ML-r2SCAN + spin-orbit coupling predicts that K5ScOsC3I2O7 in C2/m has a valence-band spin-splitting coefficient α of 0.0000 eV Å.